Surrogate-model predictions

{"compound": "hafnon, HfSiO4", "system": "Sb on Hf's site next to interstitial N", "method": "ML-estimated HSE06", "binding energy (positive if they attract) (between neutral defects) [eV]": 2.49}
{"compound": "SnO", "space_group": "P4/nmm", "system": "interstitial As atoms, q = +3, tetragonal", "method": "ML-estimated r2SCAN", "migration barrier [eV]": 1.11}